At the ML-r2SCAN with HSE06 band edges level, a zirconium atom occupying a sodium lattice site (Zr_Na) in Fr2NaAlSb2 (#72) (remark: further charges may be stable) shows a transition level above valence band (0/-1) of 1.60 eV.

According to ML-r2SCAN+D3, amorphous Ga9As29Te43Se19 (remark: a learned potential made the glass) has a formation energy of -0.04 eV/atom.

At the ML-r2SCAN+U level, Ge2FeWO6 (P1) (remark: without LO-TO splitting) shows a highest zone-center phonon frequency of 831 cm⁻¹.

According to ML-r²SCAN, the (100) surface of TiRu4Si5 (Cmmm) has a surface energy of 1.71 J/m².

At the ML-r²SCAN level, Tc2Si (Pmna) shows a shear modulus of 111 GPa.

At the ML-HSE06 level, Al2SeS2 (#9) shows an estimated band gap of 3.52 eV.

According to an ML model of a dielectric-dependent hybrid+SOC, the KTa0.75Nb0.25O3/Ca0.5Pb0.5SnO3 interface, (001) orientation, at the in-plane lattice constant of SrTiO3 (remark: this method failed a lab check) has a hole barrier from the first layer into the second of -1.01 eV.

At the ML-HSE06 level, Ag5Sn2Se7 (Pmma) shows an estimated band gap of 0.00 eV.

According to ML-r²SCAN, the Sc_Gd–Gd_Sc double antisite in Gd3ScO6 (#148) (charge: 0) has an energy to exchange two nearby atoms of 0.42 eV.

At the ML-r2SCAN+rVV10 level, zinc difluoride (ZnF2) (#137) shows a formation energy of -2.60 eV per atom.

According to ML-r²SCAN, the (10-11) surface of B6As (R-3m) has an ionization potential of 5.99 eV.

At the ML-DD-RSH-CAM level, a sodium vacancy (V_Na) in K3Na2In4I9 (#8) (remark: further charges may be stable) shows a transition level above valence band (0/-1) of 0.52 eV.

At the ML-r2SCAN+rVV10 with HSE06 band edges level, I4/m Ta4N5(001) on R-3c IrF3(10-11) (remark: this method failed a lab check) shows an electron barrier of 1.84 eV.

At the ML-r²SCAN level, BeAl2S4 (#227) (absolute temperature 300 K) shows an isotopically pure lattice thermal conductivity of 14.8 W/(m K).

At the ML-HSE06 level, a nickel atom occupying an aluminum lattice site (Ni_Al) in aluminium nitride (AlN) (#186) (remark: further charges may be stable) shows a transition level above valence band (0/-1) of 2.09 eV.

According to ML-r²SCAN, Fe2TiGe (#216) (remark: without LO-TO splitting) has a highest zone-center phonon frequency of 288 cm⁻¹.